# Properties predicted by machine learning (not first-principles results)

With ML-r2SCAN with HSE06 band edges, we obtain for a Ta2AlC/CdS(0001) Schottky junction (remark: this method failed a lab check) an n-type Schottky barrier height of -0.2 eV.
Calculations on a VIr3/Si(001) Schottky junction, with segregated Zr with ML-r2SCAN with HSE06 band edges (remark: this method failed a lab check) yield an n-type Schottky barrier height of 0.6 eV.
Calculations on a TiGa3/InGaP2(001) Schottky junction with ML-r2SCAN with HSE06 band edges (remark: this method failed a lab check) yield an n-type Schottky barrier height of 0.8 eV.
With ML-r2SCAN with HSE06 band edges, we obtain for a WB/InAlAs2(001) Schottky junction (remark: this method failed a lab check) an n-type Schottky barrier height of 0.6 eV.